Estimates for ideal, clean interfaces

Task: estimate the surrogate r2SCAN+rVV10 result for orthorhombic Ag2GeS3 (100) with a tetragonal CrO2 (100) overlayer (remark: this method failed a lab check: work of separation).
Answer: work of separation 0.56 J/m²

Q: What does surrogate r2SCAN+rVV10 give for tetragonal FePt (101) with a hexagonal Cr2AlC (0001) overlayer?
A: The work of separation is 5.15 J/m².

Task: estimate the surrogate r2SCAN+rVV10 result for cubic LaNi2 (111) with a cubic RuAl (110) overlayer.
Answer: work of separation 2.97 J/m²

Q: What does surrogate r2SCAN+rVV10 give for cubic LaH2 (110) with a hexagonal Ti (0001) overlayer?
A: The work of separation is 2.04 J/m².

Q: What does surrogate r2SCAN+rVV10 give for rhombohedral NiTiO3 (10-11) with a hexagonal AlN (10-10) overlayer?
A: The work of separation is 2.15 J/m².

Task: estimate the surrogate r2SCAN+rVV10 result for InSe (0001) [P-6m2] with a rhombohedral Pt3Te4 (0001) overlayer (remark: this method failed a lab check: work of separation).
Answer: work of separation 0.35 J/m²

Task: estimate the surrogate r2SCAN+rVV10 result for P4/mbm Hf3Si2(100) on Fm-3m LaTe(100).
Answer: work of separation 1.55 J/m²

Task: estimate the surrogate r2SCAN+rVV10 result for monoclinic Al2O3 (100) with an orthorhombic TaB (010) overlayer (remark: this method failed a lab check: work of separation).
Answer: work of separation 1.28 J/m²

Task: estimate the surrogate r2SCAN+rVV10 result for trigonal TiS2 (0001) with a cubic Li (110) overlayer (remark: this method failed a lab check: work of separation).
Answer: work of separation 2.25 J/m²

Task: estimate the surrogate r2SCAN+rVV10 result for cubic BeS (100) with a cubic Na (100) overlayer (remark: this method failed a lab check: work of separation).
Answer: work of separation 0.8 J/m²

Task: estimate the surrogate r2SCAN+rVV10 result for CuPd (110)/ruthenium diboride-structured OsB2 (210) (remark: this method has passed no lab check, and failed one on pairs that react).
Answer: work of separation 3.28 J/m²

Task: estimate the surrogate r2SCAN+rVV10 result for monoclinic Nb6C5 (021) with a cubic Na (100) overlayer.
Answer: work of separation 1.37 J/m²

Q: What does surrogate r2SCAN+rVV10 give for rhombohedral Bi (01-12) with a cubic PrHg (111) overlayer?
A: The work of separation is 1.78 J/m².

Q: What does surrogate r2SCAN+rVV10 give for trigonal TiTe2 (0001) with a cubic HoHg (110) overlayer?
A: The work of separation is 1.33 J/m².

Q: What does surrogate r2SCAN+rVV10 give for Cmcm NiB(010) on Fm-3m Xe(110) (remark: this method failed a lab check: work of separation)?
A: The work of separation is 0.2 J/m².

Task: estimate the surrogate r2SCAN+rVV10 result for Sr(111) on ReB2(10−10) (rhenium diboride structure) (remark: this method has passed no lab check, and failed one on pairs that react).
Answer: work of separation 2.54 J/m²

Task: estimate the surrogate r2SCAN+rVV10 result for cubic Ir (111) with a monoclinic Pt6Si5 (001) overlayer.
Answer: work of separation 4.75 J/m²

Q: What does surrogate r2SCAN+rVV10 give for rhombohedral BaTiO3 (11-20) with a cubic Li2Te (110) overlayer?
A: The work of separation is 0.82 J/m².

Q: What does surrogate r2SCAN+rVV10 give for NiAl (110)/TaN-terminated ε-Fe2N-structured Ta2N (10−11) (remark: this method has passed no lab check, and failed one on pairs that react)?
A: The work of separation is 2.63 J/m².

Task: estimate the surrogate r2SCAN+rVV10 result for cubic Mo3Ga (100) with a tetragonal VNi3 (001) overlayer.
Answer: work of separation 5.28 J/m²

Q: What does surrogate r2SCAN+rVV10 give for P63/mcm Ti5Si3(10-11) on P6/mmm YGa2(0001)?
A: The work of separation is 2.78 J/m².

Q: What does surrogate r2SCAN+rVV10 give for Pm-3m YbHg(100) on P-3m1 MgCl2(0001) (remark: this method failed a lab check: work of separation)?
A: The work of separation is 0.36 J/m².

Task: estimate the surrogate r2SCAN+rVV10 result for TaN (10-11) [P-6m2] with an orthorhombic HfTe5 (010) overlayer.
Answer: work of separation 2.1 J/m²

Task: estimate the surrogate r2SCAN+rVV10 result for tetragonal Gd2BiO2 (001) with a monoclinic NbAs2 (20-1) overlayer.
Answer: work of separation 2.68 J/m²